Estimates for ideal, clean interfaces

surrogate r²SCAN+rVV10 run on RbSmSe₂ (101̄4) with a LaPt₂ (110) overlayer (remark: this method failed a lab check: work of separation) finished: ideal work of separation = 1.11 J/m^2